Predictions of a model fitted to DFT for known or invented materials (not first-principles results)

compound	space group	method	photovoltaic efficiency limit of a 0.5 μm film from direct optical transitions [%]
triclinic C₁₇H₁₇BrN₂	#2	ML-r2SCAN+rVV10 shifted to the HSE06 gap	0.0
KCaInF6	P-31c	ML-r2SCAN shifted to the HSE06 gap	0.0
monoclinic C₄H₆NiN₈	#14	ML-r2SCAN+rVV10 shifted to the HSE06 gap	0.1
monoclinic CaBa₄H₁₀	#12	ML-r2SCAN shifted to the HSE06 gap	1.1
tetragonal PuTh₄O₁₀	#87	ML-r2SCAN shifted to the HSE06 gap	0.6
trigonal SnOHBr	#143	ML-r2SCAN+rVV10 shifted to the HSE06 gap	1.6
Pu4ZrO10	R-3m	ML-r2SCAN shifted to the HSE06 gap	3.8
TaGaO4	Cmmm	ML-r2SCAN+U shifted to the HSE06 gap	0.0
rhombohedral YH₂Cl	#166	ML-r2SCAN+rVV10 shifted to the HSE06 gap	9.2
orthorhombic AgCs₂PSe₄	#70	ML-r2SCAN+rVV10 shifted to the HSE06 gap	7.4
monoclinic GaCuTeSe	#9	ML-r2SCAN shifted to the HSE06 gap	29.7
orthorhombic MgHPO₃·H₂O	#40	ML-r2SCAN+U shifted to the HSE06 gap	0.0
triclinic TaMg₂Sb₂O₈	#2	ML-r2SCAN shifted to the HSE06 gap	13.3
monoclinic Ti₄Sc₂Cs₃Cl₂₁	#15	ML-r2SCAN+U shifted to the HSE06 gap	4.4
triclinic InLiTeBr₆	#2	ML-r2SCAN shifted to the HSE06 gap + SOC	10.7
rhombohedral Ag₅Br₄F	#160	ML-r2SCAN+rVV10 shifted to the HSE06 gap	23.6
monoclinic TiLaSN₂	#12	ML-r2SCAN shifted to the HSE06 gap	15.4
FrLiFe3N2O9	P-1	ML-r2SCAN shifted to the HSE06 gap	4.5
triclinic Zr₂₂F₃₂Se₄	#2	ML-r2SCAN+rVV10 shifted to the HSE06 gap	21.9
hexagonal AlMn₈O₂F₁₅	#186	ML-r2SCAN shifted to the HSE06 gap	0.0
hexagonal Ru₃Sr₂O₈	#186	ML-r2SCAN shifted to the HSE06 gap	23.8
cubic HgK₂Po	#225	ML-r2SCAN shifted to the HSE06 gap + SOC	28.5
trigonal Hf₂OS₃	#164	ML-r2SCAN+rVV10 shifted to the HSE06 gap	6.4
orthorhombic AuLiMo₂S₅	#36	ML-r2SCAN shifted to the HSE06 gap	20.2
trigonal MnCd₂Br₆	#162	ML-r2SCAN+U shifted to the HSE06 gap	0.0
Sc18As6Se10O27	P-1	ML-r2SCAN+rVV10 shifted to the HSE06 gap	10.1
triclinic NpNaH₂Br₈	#2	ML-r2SCAN+rVV10 shifted to the HSE06 gap	19.3
trigonal LaPbKCl₆	#163	ML-r2SCAN shifted to the HSE06 gap + SOC	0.0
orthorhombic AlMgB₃O₇	#67	ML-r2SCAN shifted to the HSE06 gap	0.0
triclinic TaBiSe₄	#2	ML-r2SCAN shifted to the HSE06 gap + SOC	18.9
orthorhombic Co₄V₃AsO₁₆	#62	ML-r2SCAN+U shifted to the HSE06 gap	6.9
Sr2ScSbO6	R-3	ML-r2SCAN shifted to the HSE06 gap	0.1